Neural-network predictions for materials that may not exist.

double perovskite NaNd₂IrO₆ by ML-DFT-r2SCAN → zero-point energy 59.6 meV atom⁻¹
Sn₆Ge₉Pb (No. 2) by ML-DFT-r2SCAN → zero-point energy 26.2 meV atom⁻¹
TbPt₄O (No. 8) by ML-DFT-r2SCAN → zero-point energy 30.1 meV atom⁻¹
La4SnCSb (P-3m1) by ML-DFT-r2SCAN → zero-point energy 23.9 meV atom⁻¹
AgAlCo₄Se₈ (No. 216) by ML-DFT-r2SCAN → zero-point energy 36.7 meV atom⁻¹
Pd₅ZnSe (No. 123) by ML-DFT-r2SCAN → zero-point energy 25.1 meV atom⁻¹
NiMnWO₆ (No. 149) by ML-r2SCAN+U → zero-point energy 75 meV atom⁻¹
TaCaAu (F-43m) by ML-DFT-r2SCAN → zero-point energy 23.8 meV atom⁻¹
CaIrVO₆ (No. 15) by ML-DFT-r2SCAN → zero-point energy 68.9 meV atom⁻¹
Ba₂Ga₄Ag₂SnSe₁₁ (No. 1) by ML-DFT-r2SCAN → zero-point energy 24.3 meV atom⁻¹
SrMg₂Ti₄P₂O₁₄ (No. 146) by ML-r2SCAN+U → zero-point energy 76 meV atom⁻¹
Y₃HfAg₂AsSe₆ (No. 82) by ML-r2SCAN+rVV10 → zero-point energy 23.4 meV atom⁻¹
Sr3CaSnN4 (Pnna) by ML-DFT-r2SCAN → zero-point energy 48.1 meV atom⁻¹
Sr5Li2SiTe4S4 (P2) by ML-r2SCAN+rVV10 → zero-point energy 31.1 meV atom⁻¹
Mg₈Ir₄B (No. 227) by ML-DFT-r2SCAN → zero-point energy 39.7 meV atom⁻¹
Y₃Pd₂Se₄S₂ (No. 99) by ML-DFT-r2SCAN → zero-point energy 27.7 meV atom⁻¹
Sr2CrN3 (P-1) by ML-DFT-r2SCAN → zero-point energy 63.7 meV atom⁻¹
AuGaB₄S₈ (No. 161) by ML-DFT-r2SCAN → zero-point energy 68.4 meV atom⁻¹
ScAl₂N (No. 65) by ML-DFT-r2SCAN → zero-point energy 61.0 meV atom⁻¹
Cr₂SnSeO₈ (No. 33) by ML-r2SCAN+U → zero-point energy 78 meV atom⁻¹
SrYTi₂O₆ (No. 31) by ML-DFT-r2SCAN → zero-point energy 61.0 meV atom⁻¹
SnSi₂S₆ (No. 15) by ML-DFT-r2SCAN → zero-point energy 49.3 meV atom⁻¹
copper(II) selenate (CuSeO₄) (No. 63) by ML-DFT-r2SCAN → zero-point energy 72.3 meV atom⁻¹
Be₂(SO₄)₃ (No. 148) by ML-r2SCAN+U → zero-point energy 107 meV atom⁻¹
SnTiTeO₆ (No. 163) by ML-DFT-r2SCAN → zero-point energy 65.3 meV atom⁻¹
Rb₂HfTe₃ (No. 12) by ML-DFT-r2SCAN → zero-point energy 15.8 meV atom⁻¹
Hg₄Te₂SO (No. 20) by ML-DFT-r2SCAN → zero-point energy 23.8 meV atom⁻¹
Ba₂NaTm₄Cu₃S₁₁ (No. 1) by ML-DFT-r2SCAN → zero-point energy 31.9 meV atom⁻¹
Sr3CuIrO6 (R-3c) by ML-DFT-r2SCAN → zero-point energy 51.9 meV atom⁻¹
Pd₃In₂O₂ (No. 166) by ML-DFT-r2SCAN → zero-point energy 35.7 meV atom⁻¹
Sr2AlSbSe5 (Cmc21) by ML-r2SCAN+rVV10 → zero-point energy 25.9 meV atom⁻¹
LaAg(SO₄)₂ (No. 2) by ML-DFT-r2SCAN → zero-point energy 85 meV atom⁻¹